About these data: all values are estimated by a machine-learned model of the named method and are neither calculated nor measured. Some random noise has been added.

Within ML-estimated r2SCAN, the energy of segregation (dopant at the optimal interface site minus dopant in the semiconductor) for Bi on a host lattice site in the interfacial region of Hf5Si3 (Mn5Si3 type)/Ge(110) (remark: an idealized interface) comes to about -1.30 eV.
Applied to a single F interstitial at the junction of Zn and Si(110) (remark: an idealized interface), ML-estimated r2SCAN gives the segregation energy (final minus initial energy as the dopant leaves the semiconductor interior for the best interface site) as about -2.3 eV.
We report the ML-estimated r2SCAN interface segregation energy (lowest-energy interface site minus semiconductor bulk site) for the Hf_i defect sitting between the TiIr (relaxed from COD 1523519) film and the Si(110) surface (remark: an idealized interface) as about -2.3 eV.
Result for S on the Si sublattice placed at the amorphous Al2Ti2O7-on-Si(001) interface (remark: an idealized interface; a learned potential made the glass), ML-estimated r2SCAN level, segregation energy (final minus initial energy as the dopant leaves the semiconductor interior for the best interface site): -1.2 eV.
Within ML-estimated r2SCAN, the segregation energy (final minus initial energy as the dopant leaves the semiconductor interior for the best interface site) for a substitutional Ge atom at the Si(001) face beneath a layer of amorphous Al0.6Nd0.4O1.5 (remark: an idealized interface; a learned potential made the glass) comes to 0.0 eV.
Evaluating the minimum segregation energy (interface minus semiconductor interior, at the most favourable site) for B occupying one Ge site at the interface of Fe on Ge(110) (remark: an idealized interface) with ML-estimated r2SCAN gives -1.2 eV.
The predicted interface segregation energy for S at an interstitial site at the junction of Rh2Si and Si(111) (remark: an idealized interface), using ML-estimated r2SCAN, is -1.1 eV.
The ML-estimated r2SCAN segregation energy (best interface site versus semiconductor bulk, negative values favour pile-up) for one Hf atom in an interstitial position at the interface between Er (hcp) and Si(110) (remark: an idealized interface) is -2.3 eV.
Question: For S on a host lattice site located at the Si(111)/Os boundary (remark: an idealized interface), what is the segregation energy (final minus initial energy as the dopant leaves the semiconductor interior for the best interface site) in ML-estimated r2SCAN? Answer: -2.1 eV.
Q: What is the ML-estimated r2SCAN segregation energy (best interface site versus semiconductor bulk, negative values favour pile-up) for an extra Li atom between lattice sites where Mo2C meets SiGe(001) (remark: an idealized interface)? A: -1.53 eV.
In ML-estimated r2SCAN, the dopant segregation energy (best interface site relative to the semiconductor interior, negative if the interface is preferred) associated with the VGe2/SiGe(001) interface with substitutional Se on the Si site (remark: an idealized interface) is -2.0 eV.
For reference, the ML-estimated r2SCAN interfacial segregation energy for the CaGe/Si(001) interface with the Cl interstitial (remark: an idealized interface) is about -4.9 eV.
Question: For Mg at a site normally held by Si at the junction of Hf2Cu and Si(001) (remark: an idealized interface), what is the bulk-to-interface segregation energy in ML-estimated r2SCAN? Answer: about -3.1 eV.
Property: best-site segregation energy; system: an extra Cl atom between lattice sites at an interface site in the Pt3Si/SiGe(001) stack (remark: an idealized interface); ML-estimated r2SCAN value: -1.3 eV.
Here the segregation energy (negative when the best interface site is more stable than a site inside the semiconductor) for the Co interstitial in the interfacial region of Hf3Ge2/Si(001) (remark: an idealized interface) is given by ML-estimated r2SCAN as -2.6 eV.
Checked the ML-estimated r2SCAN segregation energy (negative when the best interface site is more stable than a site inside the semiconductor) for As at a site normally held by Ge at the Ge(001) face beneath a layer of LaRh3 (remark: an idealized interface) and got -1.3 eV.
Checked the ML-estimated r2SCAN segregation energy for Zn on the Si sublattice placed at the Na (bcc)-on-SiGe(001) interface (remark: an idealized interface) and got about -0.1 eV.
